Estimated by a model fitted to DFT

the ScRh₃ (110)/La₄Ti₃O₁₂ (011̄2) interface was studied in surrogate r2SCAN+rVV10 (remark: this method failed a lab check: work of separation), where its interfacial work of separation equals 1.56 J m-2.

the LaPO₄ (001)/Ga (010) interface was studied in surrogate r2SCAN+rVV10 (remark: this method failed a lab check: a work of adhesion's change between two substrates), where its interfacial work of separation equals 0.6 J m-2.

Pm-3m ErMg(111) on Pmc21 AlGaN2(010) [wurtzite (10-10)] was studied in surrogate r2SCAN+rVV10 (remark: this method failed a lab check: work of separation), where its interfacial work of separation equals 2.82 J m-2.

Within surrogate r2SCAN+rVV10, the Nb₂GaC (0001)/Rh (100) interface is found to have an interfacial work of separation of 6.28 J m-2.

Within surrogate r2SCAN+rVV10, the AuSn (101̄0)/cubic La (100) interface is found to have an interfacial work of separation of 2.71 J m-2.

the YIr₂ (100)/Nb₄AlC₃ (0001) interface was studied in surrogate r2SCAN+rVV10, where its interfacial work of separation equals 4.52 J m-2.

the ZnSe (100)/KF (100) interface was studied in surrogate r2SCAN+rVV10, where its interfacial work of separation equals 0.4 J m-2.

Fm-3m TaN(100) on Pa-3 PtAs2(100) was studied in surrogate r2SCAN+rVV10 (remark: this method failed a lab check: work of separation), where its interfacial work of separation equals 2.5 J m-2.

Fd-3m HfMo2(111) on P-3m1 SnS2(0001) was studied in surrogate r2SCAN+rVV10 (remark: this method failed a lab check: work of separation), where its interfacial work of separation equals 3.66 J m-2.

the HfSi (001)/VH₂ (111) interface was studied in surrogate r2SCAN+rVV10, where its interfacial work of separation equals 2.27 J m-2.

Within surrogate r2SCAN+rVV10, the CaTiO₃ (001)/Ru (0001) interface (remark: this method failed a lab check: a work of adhesion's change between two substrates) is found to have an interfacial work of separation of 1.31 J m-2.

Within surrogate r2SCAN+rVV10, the Mo (100)/Ti₂O₃ (112̄0) interface is found to have an interfacial work of separation of 2.93 J m-2.

Within surrogate r2SCAN+rVV10, the ThN (100)/W₅Si₃ (110) interface is found to have an interfacial work of separation of 2.47 J m-2.

Within surrogate r2SCAN+rVV10, the Ta₅B₆ (010)/hexagonal CdS (112̄0) interface (remark: this method failed a lab check: work of separation) is found to have an interfacial work of separation of 1.28 J m-2.

Within surrogate r2SCAN+rVV10, the hexagonal MoS₂ (0001)/K₃P (101̄0) interface is found to have an interfacial work of separation of 0.48 J m-2.

the Pa (101)/LiZn (100) interface was studied in surrogate r2SCAN+rVV10, where its interfacial work of separation equals 2.77 J m-2.

Pd(001) on Ta-ended TaB2(0001) (aluminium diboride structure) was studied in surrogate r2SCAN+rVV10 (remark: this method has passed no lab check, and failed one on pairs that react), where its interfacial work of separation equals 5.82 J m-2.

Within surrogate r2SCAN+rVV10, the NdPt₂ (110)/LaPt₂ (100) interface is found to have an interfacial work of separation of 3.24 J m-2.

Within surrogate r2SCAN+rVV10, Pm-3m TbMg(110) on I-42d CuGaS2(101) (remark: this method failed a lab check: work of separation) is found to have an interfacial work of separation of 2.16 J m-2.

Within surrogate r2SCAN+rVV10, the Al (111)/Ti₃SiC₂ (0001) interface is found to have an interfacial work of separation of 3.74 J m-2.

the Hf₅Ge₃ (0001)/BeTe (111)B interface was studied in surrogate r2SCAN+rVV10 (remark: this method failed a lab check: work of separation), where its interfacial work of separation equals 1.94 J m-2.

the Ti₄O₅ (001)/LaPd₃ (100) interface was studied in surrogate r2SCAN+rVV10, where its interfacial work of separation equals 2.53 J m-2.

Within surrogate r2SCAN+rVV10, I4/m Zr5Te4(110) on Pnma Nb2C(100) is found to have an interfacial work of separation of 2.21 J m-2.

the V₃Sb (100)/Ta₃Al₂C (110) interface was studied in surrogate r2SCAN+rVV10, where its interfacial work of separation equals 4.09 J m-2.

the Nb₃Se₄ (101̄0)/ScAlO₃ (001) interface was studied in surrogate r2SCAN+rVV10 (remark: this method failed a lab check: work of separation), where its interfacial work of separation equals 1.37 J m-2.

Within surrogate r2SCAN+rVV10, the tetragonal ZrO₂ (101)/GdVO₄ (100) interface is found to have an interfacial work of separation of 1.37 J m-2.

the ZrRu (111)/MgAu (100) interface was studied in surrogate r2SCAN+rVV10, where its interfacial work of separation equals 3.14 J m-2.

the Pt₂Ge₃ (201)/HgCdO₂ (111̄) interface was studied in surrogate r2SCAN+rVV10 (remark: this method failed a lab check: work of separation), where its interfacial work of separation equals 1.46 J m-2.

the YB₂ (101̄1)/TiSi₂ (111) (Fddd) interface was studied in surrogate r2SCAN+rVV10, where its interfacial work of separation equals 2.76 J m-2.

Within surrogate r2SCAN+rVV10, the ScPd₃ (110)/Al (100) interface is found to have an interfacial work of separation of 4.16 J m-2.

Ibam SiSe2(010) on Pa-3 PtP2(100) was studied in surrogate r2SCAN+rVV10, where its interfacial work of separation equals 0.45 J m-2.

Within surrogate r2SCAN+rVV10, the MoSi₂ (101)/Na (110) interface (remark: this method has passed no lab check, and failed one on pairs that react) is found to have an interfacial work of separation of 1.5 J m-2.